Sr<sub>2</sub>YSbO<sub>6</sub> (space group No. 146) by ML-HSE06 => predicted bandgap energy 5.50 eV
C<sub>6</sub>H<sub>6</sub>NiBr<sub>8</sub>O<sub>4</sub> (space group No. 14) by ML-HSE06 => predicted bandgap energy 3.91 eV
SmTa<sub>2</sub>C<sub>3</sub> (space group No. 71) by ML-HSE06 (remark: 4f levels left out) => predicted bandgap energy 0.00 eV
In<sub>2</sub>Ga<sub>5</sub>Ge<sub>5</sub>F<sub>27</sub> (space group No. 1) by ML-HSE06 => predicted bandgap energy 4.81 eV
Tl<sub>10</sub>In<sub>3</sub>S<sub>3</sub>Br<sub>2</sub>F<sub>11</sub> (space group No. 44) by ML-HSE06 => predicted bandgap energy 2.62 eV
CaAl2F8 (space group Fmm2) by ML-HSE06 => predicted bandgap energy 9.65 eV
Zn<sub>4</sub>As<sub>2</sub>Se (space group No. 146) by ML-HSE06 => predicted bandgap energy 1.02 eV
Rb<sub>3</sub>NpH<sub>2</sub>I<sub>6</sub>Br<sub>8</sub> (space group No. 82) by ML-HSE06 => predicted bandgap energy 1.39 eV
monoclinic Cu3AlBi2 (space group Pm) by ML-HSE06 => predicted bandgap energy 0.00 eV
Sb<sub>2</sub>S<sub>3</sub> (space group No. 8) by ML-GW (G0W0@HSE06) => predicted bandgap energy 2.06 eV
AlBiO<sub>2</sub>Cl<sub>2</sub> (space group No. 25) by ML-PBE0 => predicted bandgap energy 4.88 eV
Cs<sub>3</sub>Si<sub>2</sub>Ag<sub>3</sub>Te<sub>12</sub> (space group No. 82) by ML-G0W0 with spin-orbit coupling => predicted bandgap energy 1.62 eV
FeBTe<sub>2</sub>Br<sub>2</sub> (space group No. 14) by ML-HSE06 => predicted bandgap energy 1.37 eV
PtOF<sub>2</sub> (space group No. 29) by ML-HSE06 => predicted bandgap energy 2.35 eV
LiLaPb<sub>4</sub>O<sub>12</sub> (space group No. 11) by ML-HSE06 => predicted bandgap energy 1.63 eV
RbGaO<sub>2</sub> (space group No. 122) by ML-HSE06 => predicted bandgap energy 4.79 eV
K<sub>3</sub>Na<sub>4</sub>ZnI<sub>5</sub>Br<sub>4</sub> (space group No. 62) by ML-HSE06 => predicted bandgap energy 4.50 eV
MgRu<sub>2</sub>O<sub>5</sub> (space group No. 12) by ML-HSE06 => predicted bandgap energy 1.15 eV
Cu<sub>2</sub>InSiTe<sub>2</sub>Se<sub>2</sub> (space group No. 5) by ML-HSE06 => predicted bandgap energy 1.18 eV
BaIn3Ga3Hg2S12 (space group Cc) by ML-HSE06 => predicted bandgap energy 2.55 eV
Ti<sub>3</sub>Nb<sub>3</sub>Sb<sub>3</sub>Ru<sub>4</sub>O<sub>28</sub> (space group No. 33) by ML-GW (G0W0@r²SCAN) => predicted bandgap energy 0.85 eV
Cs2NaYF6 (space group Fm-3m) by ML-HSE06 => predicted bandgap energy 9.25 eV
LiGaTi<sub>2</sub>Se<sub>6</sub> (space group No. 148) by ML-DD-r²SCANH with spin-orbit coupling => predicted bandgap energy 0.84 eV
Sr<sub>2</sub>ZnSiS<sub>5</sub> (space group No. 9) by ML-DD-r²SCANH with spin-orbit coupling => predicted bandgap energy 4.52 eV
NdMg4O(InO3)3 (space group Cm) by ML-HSE06 (remark: 4f levels left out) => predicted bandgap energy 3.57 eV
Ba3H5I (space group Cmcm) by ML-HSE06 => predicted bandgap energy 3.25 eV
Ti<sub>7</sub>SnNb<sub>4</sub>O<sub>26</sub> (space group No. 10) by ML-HSE06 => predicted bandgap energy 3.46 eV
ZnAl<sub>2</sub>HfN<sub>4</sub> (space group No. 166) by ML-HSE06 => predicted bandgap energy 2.73 eV
C<sub>6</sub>H<sub>8</sub>BrNO (space group No. 164) by ML-HSE06 => predicted bandgap energy 4.43 eV
ordered K<sub>0.625</sub>Li<sub>0.375</sub>Ta<sub>0.625</sub>Nb<sub>0.375</sub>O<sub>3</sub> (space group No. 1) by ML-HSE06 => predicted bandgap energy 3.67 eV
Ni<sub>6</sub>FeO<sub>7</sub> (space group No. 194) by ML-HSE06 => predicted bandgap energy 2.50 eV
ordered Sc<sub>0.25</sub>Ga<sub>0.75</sub>N (space group No. 156) by ML-HSE06 => predicted bandgap energy 3.14 eV